Surrogate-model predictions

## θ-aluminium oxide, C–Co defect pair (C(Al)–Co(i))
ML-DFT-HSE06 results
remark: shallow levels aren't counted
transition level above valence band (-2/-3): 6.22 eV

## α-quartz SiO2 (P3221), C on Si's site next to Se on O's site
estimated DFT-HSE06 results
remark: shallow levels aren't counted
transition level above valence band (0/-2): 7.14 eV

## β-trisilicon tetranitride, Al–Sn defect pair (Al(Si)–Sn(Si))
ML-predicted DFT-HSE06 results
remark: shallow levels aren't counted
transition level above valence band (0/-1): 0.68 eV

## β-gallia (C2/m), Cl–C defect pair (Cl(O)–C(i))
surrogate DFT-HSE06 results
remark: shallow levels aren't counted
transition level above valence band (+2/+1): 2.71 eV

## AlN (aluminium nitride), Nb–O defect pair (Nb(Al)–O(N))
estimated DFT-HSE06 results
remark: shallow levels aren't counted
transition level above valence band (+1/0): 4.43 eV

## diamond (carbon), Al–Ga defect pair (Al(C)–Ga(C))
ML-predicted DFT-HSE06 results
remark: shallow levels aren't counted
transition level above valence band (+1/0): 0.74 eV

## bixbyite In2O3 (Ia-3), F on O's site next to P on In's site
ML-predicted DFT-HSE06 results
remark: shallow levels aren't counted
transition level above valence band (+3/+1): 2.2 eV

## Si (elemental silicon), P–Li defect pair (P(Si)–Li(i))
estimated DFT-HSE06 results
remark: shallow levels aren't counted
transition level above valence band (+2/0): 0.87 eV

## monoclinic hafnium dioxide, Lu–O defect pair (Lu(Hf)–O(i))
ML-DFT-HSE06 results
remark: shallow levels aren't counted
transition level above valence band (0/-1): 1.22 eV

## tetragonal rutile tin(IV) oxide, Li–N defect pair (Li(Sn)–N(O))
ML-DFT-HSE06 results
remark: shallow levels aren't counted
transition level above valence band (-1/-3): 2.4 eV

## GaN (gallium mononitride), F–Na defect pair (F(i)–Na(i))
ML-estimated DFT-HSE06 results
remark: shallow levels aren't counted
transition level above valence band (+2/+1): 0.29 eV

## 3C-SiC (F-43m), Al on Si's site next to K on C's site
ML-predicted DFT-HSE06 results
remark: shallow levels aren't counted
transition level above valence band (+2/+1): 0.99 eV

## hexagonal lanthanum(III) oxide (P-3m1), Al–W defect pair (Al(La)–W(La))
estimated DFT-HSE06 results
remark: shallow levels aren't counted
transition level above valence band (+2/+1): 3.02 eV

## quartz-type germanium oxide, As–Y defect pair (As(Ge)–Y(Ge))
estimated DFT-HSE06 results
remark: shallow levels aren't counted
transition level above valence band (+1/0): 1.21 eV

## GaAs (gallium monoarsenide), In–Cr defect pair (In(Ga)–Cr(i))
ML-DFT-HSE06 results
remark: shallow levels aren't counted
transition level above valence band (+1/0): 1.01 eV

## cubic scandium(III) oxide (Ia-3), Te–vacancy defect pair (Te(O)–Va(Sc))
estimated DFT-HSE06 results
remark: shallow levels aren't counted
transition level above valence band (+1/-1): 2.48 eV

## ordered Hf0.5Zr0.5O2 (Pc), Be–Be defect pair (Be(Zr)–Be(Zr)), alloy with ordered site occupancy
estimated DFT-HSE06 results
remark: shallow levels aren't counted
transition level above valence band (0/-2): 1.67 eV

## zinc-blende InP (F-43m), B on In's site next to Be on In's site
surrogate DFT-HSE06 results
remark: shallow levels aren't counted
transition level above valence band (+1/-1): 0.07 eV

## ceria (cerium(IV) oxide) (Fm-3m), Cl–F defect pair (Cl(O)–F(O))
ML-predicted DFT-HSE06 results
remark: shallow levels aren't counted
transition level above valence band (+4/+2): 0.46 eV

## GaP (gallium monophosphide), K–Te defect pair (K(Ga)–Te(P))
surrogate DFT-HSE06 results
remark: shallow levels aren't counted
transition level above valence band (0/-1): 0.55 eV

## B4 OZn, N at the O position neighboring B at the Zn position
surrogate DFT-HSE06 results
remark: shallow levels aren't counted
transition level above valence band (+1/0): 0.68 eV

## monoclinic ZrO2 (P21/c), Nb on Zr's site next to Ta on Zr's site
ML-DFT-HSE06 results
remark: shallow levels aren't counted
transition level above valence band (+1/0): 4.23 eV

## CdTe (cadmium(II) telluride), Br–Te defect pair (Br(Te)–Te(i))
surrogate DFT-HSE06 results
remark: shallow levels aren't counted
transition level above valence band (+1/0): 1.49 eV

## tetragonal strontium titanium oxide (I4/mcm), Fe–Ge defect pair (Fe(Ti)–Ge(Ti))
ML-estimated DFT-HSE06 results
remark: shallow levels aren't counted
transition level above valence band (+2/+1): 0.4 eV